Task: estimate the ML-r2SCAN with HSE06 band edges result for a F self-interstitial (F(i)) in CsCeF5 in P2_1/c, monoclinic (remark: further charges may be stable).
Answer: (+/0) CTL above the VBM 1.40 eV

Q: What does ML-DFT-r2SCAN give for Y3Sc3Fe2O12 in P21/m?
A: The optical dielectric constant is 4.82.